Calculated results with some random noise added

A single P atom replacing Si as a nearest neighbour of an extra H atom between lattice sites in 3C-SiC in F-43m was studied in approximate HSE06, where its energy gain upon P_Si(+1) + H_i(+1) → P_Si–H_i(+2) equals -0.34 eV. Within approximate HSE06, Hf replacing an Y atom beside Ca at an Y site in bixbyite Y2O3 is found to have a binding energy (positive if they attract) (Fermi level at the conduction band's bottom) of 0.33 eV. Within approximate HSE06, Al on the Si sublattice next to the Pt_Si substitutional defect in silicon is found to have a binding energy with pair and constituents neutral of 1.13 eV. One Sr atom in place of a host Zr atom in the first coordination shell of a single Ga atom replacing Zr in monoclinic ZrO2 was studied in approximate HSE06 (remark: the host may rearrange around Ga_Zr–Sr_Zr(-1); the host may rearrange around Sr_Zr(0)), where its defect-pair binding energy for Ga_Zr(-1) + Sr_Zr(0) → Ga_Zr–Sr_Zr(-1) equals 1.42 eV. A complex of a single Ti atom replacing Hf and the Y_Hf substitutional defect at nearest-neighbour separation in baddeleyite-type HfO2 was studied in approximate HSE06, where its equilibrium binding energy at the conduction band's bottom equals -0.4 eV. P on S's site next to Ta on Mo's site in bulk 2H-MoS2 was studied in approximate HSE06, where its E_B (neutral) equals -0.52 eV. Within approximate HSE06, B at a Si site next to a Na_i interstitial in α-quartz SiO2 (remark: the host may rearrange around B_Si–Na_i(-2); some electrons of B_Si–Na_i(-2) may be the host's own; the host may rearrange around Na_i(-1)) is found to have a binding energy (attraction positive) for B_Si(-1) + Na_i(-1) → B_Si–Na_i(-2) of -0.35 eV. Within approximate HSE06, the nearest-neighbour pair of substitutional Na on the Zn site and an extra H atom between lattice sites in wurtzite ZnO in P63mc (remark: a level of Na_Zn may be missing) is found to have a binding energy at E_F = mid-gap of 0.99 eV.